Machine-learning estimates, not calculations

The In<sub>Hf</sub>-O<sub>i</sub> associate in ferroelectric orthorhombic HfO<sub>2</sub> was studied in ML-predicted HSE06, where its binding energy (In<sub>Hf</sub>′ + O<sub>i</sub>′′ -> (In<sub>Hf</sub>-O<sub>i</sub>)′′′, positive means attraction) equals -0.04 eV.
Within ML-HSE06, Au on C's site next to interstitial Cr in 3C-SiC (F-43m) is found to have a binding energy (neutral pair from neutral constituents, positive means attraction) of 3.55 eV.
Within estimated HSE06, the Be<sub>Si</sub>-K<sub>i</sub> associate in Si is found to have a binding energy (Be<sub>Si</sub>′′ + K<sub>i</sub><sup>•</sup> -> (Be<sub>Si</sub>-K<sub>i</sub>)′, positive means attraction) of 0.97 eV.
The Ca<sub>Si</sub>-Cu<sub>i</sub> associate in α-quartz SiO<sub>2</sub> was studied in surrogate HSE06, where its binding energy (Ca<sub>Si</sub>′′ + Cu<sub>i</sub>′ -> (Ca<sub>Si</sub>-Cu<sub>i</sub>)′′′, positive means attraction) equals -0.25 eV.
Within ML-estimated HSE06, the C<sub>i</sub>-O<sub>i</sub> associate in beta-Si<sub>3</sub>N<sub>4</sub> is found to have a binding energy (E<sub>F</sub> at the VBM, positive means attraction) of 1.83 eV.
Within estimated HSE06, the Al<sub>Zr</sub>-Li<sub>i</sub> associate in monoclinic ZrO<sub>2</sub> (P2<sub>1</sub>/c, #14) is found to have a binding energy (Al<sub>Zr</sub>′ + Li<sub>i</sub><sup>•</sup> -> (Al<sub>Zr</sub>-Li<sub>i</sub>)<sup>×</sup>, positive means attraction) of 1 eV.
Within surrogate HSE06, the W<sub>Ga</sub>-Cu<sub>i</sub> associate in β-Ga<sub>2</sub>O<sub>3</sub> is found to have a binding energy (neutral pair from neutral constituents, positive means attraction) of 0.5 eV.
Within ML-predicted HSE06, the Ga<sub>O</sub>-Sb<sub>Al</sub> associate in α-Al<sub>2</sub>O<sub>3</sub> (R-3c, #167) is found to have a binding energy (Ga<sub>O</sub><sup>•••••</sup> + Sb<sub>Al</sub><sup>••</sup> -> (Ga<sub>O</sub>-Sb<sub>Al</sub>)<sup>•••••••</sup>, positive means attraction) of -3.04 eV.